{"compound": "amorphous Sb9S91", "method": "ML-HSE06", "remark": "a learned potential made the glass", "estimated band gap E_g excluding band-tail states [eV]": 2.72}